Crystal; Space group; Case; Method; Remark; Result
In₀.₆₈₇₅Al₀.₁₂₅Ga₀.₁₈₇₅P/MgS₀.₁₈₇₅Se₀.₈₁₂₅ on a (001) InP substrate; -; -; ML-HSE06 + SOC; this method failed a lab check; CBO (MgS₀.₁₈₇₅Se₀.₈₁₂₅ relative to In₀.₆₈₇₅Al₀.₁₂₅Ga₀.₁₈₇₅P) 0.57 eV
Hf4ZrSc4TiN12; Cmcm; -; ML-DFT (r2SCAN); -; electrical resistivity at 300 K 46.3 uOhm cm
K₃AuO (100) deposited on Sc₄C₃ (100); -; -; ML-r2SCAN+rVV10; this method failed a lab check; separation work 1.52 J/m^2
DyHoZn4Ga8Cu2; P3m1; -; ML-DFT (r2SCAN); -; shear modulus 48.6 GPa
LiAl2Ti2NbO10; Amm2; (100) surface; ML-DFT (r2SCAN); -; ionisation energy 6.83 eV
Cr₆InIr₁₅Rh₂; No. 38; -; ML-DFT (r2SCAN); -; shear modulus 165 GPa
Ag₁₆In₁₅AlSe₂₄S₈; No. 1; (11̄0) surface plane; ML-DFT (r2SCAN); -; γ_surf 0.38 J/m^2
monolayer PtTe2 on PdBi2; -; -; ML-r2SCAN+rVV10 with HSE06 band edges; this method failed a lab check; barrier height ΦBn 0.54 eV
amorphous Al66As34 oxide; -; -; an ML model of a learned potential; -; density ρ 3.29 g/cm3
HgScInSe₄; No. 74; -; ML-r2SCAN+rVV10; -; enthalpy of formation -0.99 eV/atom
InFeNi₁₄Sb₂; No. 132; -; ML-r2SCAN+rVV10; -; predicted energy gap 0.00 eV
AlAs₀.₆₈₇₅Sb₀.₃₁₂₅/AlAs₀.₆₂₅Sb₀.₃₇₅ on a (001) In₀.₁₈₇₅Al₀.₈₁₂₅As substrate; -; -; ML-HSE06 + SOC; this method failed a lab check; VBO (AlAs₀.₆₈₇₅Sb₀.₃₁₂₅ relative to AlAs₀.₆₂₅Sb₀.₃₇₅) -0.09 eV
MgTiVN₃; No. 186; -; ML-hybrid DFT (HSE06); -; predicted energy gap 0.61 eV
Na2CaP4O12; P4/nbm; -; ML-PBE0; -; ε∞ 2.42
Ni with Be in solid solution (900 K); -; -; ML-DFT (r2SCAN); -; free energy of grain boundary segregation -0.37 eV
Fe₃Ni₂Sb₄; No. 194; -; ML-DFT (PBEsol); -; bulk modulus B0 134 GPa